Estimates for ideal, clean interfaces

- P63/mmc Zr(10-10) on P21/m Ta2Se3(10-1): ML-estimated r²SCAN+rVV10 work of separation per unit area 2.1 J m⁻²
- SrF2(111)/RuAl(110) interface: ML-estimated r²SCAN+rVV10 (remark: this method failed a lab check: a work of adhesion's change between two substrates) interface separation energy 0.49 J m⁻²
- film of Mo(111) on hexagonal CdSe(0001)B: ML-estimated r²SCAN+rVV10 (remark: this method failed a lab check: work of separation) work of separation per unit area 2.6 J m⁻²
- film of NbB2(0001) on PtTe2(0001): ML-estimated r²SCAN+rVV10 work of separation per unit area 2.3 J m⁻²
- WSi-terminated W5Si3(110)/Y(0001) interface: ML-estimated r²SCAN+rVV10 (remark: this method has passed no lab check, and failed one on pairs that react) interface separation energy 3.56 J m⁻²
- Fm-3m ScS(100) on Pnma Pt2Ge3(100): ML-estimated r²SCAN+rVV10 work of separation per unit area 1.81 J m⁻²
- P21/m HfS3(001) on Fddd Sc2S3(001): ML-estimated r²SCAN+rVV10 work of separation per unit area 0.45 J m⁻²
- Ag(001) on Zr-ended Zr2SnC(0001) (211 MAX structure): ML-estimated r²SCAN+rVV10 (remark: this method has passed no lab check, and failed one on pairs that react) interface separation energy 3.14 J m⁻²